AgZnInS3 (#8) by ML-r2SCAN+rVV10 and r2SCAN => absolute value of the hydrostatic piezoelectric charge coefficient 0.49 pC/N